Estimates, from a fitted model

For each compound: ML-estimated elastic stiffness c_12 [GPa]; ML-estimated bulk modulus [GPa]
Ag3O5Re 51 56
LuCo2P2Sb 81 127
B0.8Pd0.2As 77 127
Ba0.2Ne0.8 3.25 4.05
B16In7P6 67 116
HKO4Se 19.4 22.0
Na0.95Rb0.05BrO3 16.3 28.2
Zn0.92Mg0.08 43.9 71
CNi2O2Zr 155 189
Co1.6Ni0.4Zn11 70 111
TmPI6 6.0 11.2
Nd2Te7Ti2 30.3 43.2
GaSi3 45.9 81
Hf3Li4Mn2O12 84 142
Mg0.99Cu0.01O2H2 41.9 39.9
HfS1.96Te0.04 28.4 38.0